Surrogate-model predictions

When an indium dopant on a hafnium site paired with an oxygen interstitial in monoclinic hafnium oxide is calculated with ML-estimated HSE06, the pair binding energy for (In$_{Hf}$–O$_{i}$)$^{×}$ from In$_{Hf}$′ + O$_{i}^{•}$ (energy released on pairing) is 0.57 eV.